Machine-learning estimates for possibly hypothetical materials (not first-principles results):

Compound, Space group, Theory, Surface energy [J/m²]
(113) In2SbP surface, #115, ML-r2SCAN+rVV10, 0.67